Predictions of a model fitted to DFT for possibly hypothetical materials

Au₃Sc₉Se₆Si (C2/m)
functional: ML-HSE06 hybrid DFT
estimated band gap: 0.00 eV

a-(Al₂O₃)₀.₈₃₅(TiO₂)₀.₁₆₅
functional: ML-r²SCAN+rVV10
remark: a learned potential made the glass
formation energy: -3.23 eV/atom

C₁₂H₆N₄O₂S₂ (P2₁/c)
functional: ML-r²SCAN+rVV10
shear modulus: 6.5 GPa

As₂Cs₂Zr (Ibam), Cs interstitial
functional: ML-r²SCAN with HSE06 band edges
remark: further charges may be stable
transition level above valence band (+1/0): 1.20 eV

BiCa₂LaO₆ (P2₁)
functional: ML-r2SCAN meta-GGA
mean lattice thermal conductivity with one isotope of each element at 300 K by the Boltzmann equation in r2SCAN: 2.07 W/(m K)

Ba₃O₅S₂Sn₂ (I2₁3)
functional: ML-r²SCAN+rVV10
formation energy: -2.28 eV per atom

amorphous 50Ga₂O₃·36.1CaO·13.9Li₂O
functional: ML-r2SCAN meta-GGA
remark: a learned potential made the glass
static dielectric constant: 11.2

two-layer PbV₂Te₂S₂ slab
functional: ML-r²SCAN+rVV10
remark: this method failed a lab check
work of separation: 0.372 J/m²

Cs₂O₃Os (P6₃/mmc), (101̄1)-oriented surface, from the bulk band edges
functional: ML-r2SCAN meta-GGA
ionization potential: 2.71 eV

C₁₀H₁₂Sm₂O₁₄ (P1̄)
functional: ML-r²SCAN and r²SCAN+rVV10
electronic permittivity: 2.68

amorphous Ta20Se69Te11
functional: ML-HSE06 hybrid DFT
remark: a learned potential made the glass
estimated gap without tail states: 1.84 eV

amorphous Si43Ta25Mg19Y13 oxide
functional: an ML model of a learned potential
density: 4.36 g/cm³

monolayer PtSe2 on TiN(100)
functional: ML-r²SCAN+rVV10
unrelaxed work of separation: 1.02 J/m²

Mo₁₅Se₁₉ (C2/m)
functional: ML-r2SCAN meta-GGA
bulk modulus: 40.3 GPa

As₂Sc₃Se (P3̄m1)
functional: ML-r²SCAN+rVV10
shear modulus: 63 GPa

Al₂H₃NO₃ (P1)
functional: ML-r2SCAN meta-GGA
estimated band gap: 5.14 eV

BaSrCu4 (Immm)
functional: ML-r2SCAN meta-GGA
formation energy: 0.01 eV per atom

Cr(110) coating on NaTaO₃(120)
functional: ML-r²SCAN+rVV10
remark: this method failed a lab check
work of separation: 1.66 J/m²

Fm-3m Au(100) on P4/nmm PrOI(001)
functional: ML-r²SCAN+rVV10 with HSE06 band edges
remark: this method failed a lab check; 4f levels left out
electron barrier: 1.74 eV

Si₂N₂O(110) (Cmc2₁) covered by Na₃Sb(101̄0) (P6₃/mmc), coincidence cell 2
functional: ML-r²SCAN+rVV10 with HSE06 band edges
valence offset (film less substrate): 2.84 eV

S₂SrTl₂ (R3̄m)
functional: ML-r2SCAN meta-GGA
electronic permittivity: 6.60

Mn2Au4Al (I4/mmm), (101) surface
functional: ML-r2SCAN meta-GGA
work function: 4.50 eV

amorphous 81.1SiO₂·8.1Ga₂O₃·10.8GeO₂
functional: ML-r²SCAN+rVV10
remark: a learned potential made the glass
Young's modulus: 62 GPa

a-Ge₅₄Si₄Te₁₀Se₃₂
functional: ML-r²SCAN+rVV10
remark: a learned potential made the glass
Young's modulus: 37.8 GPa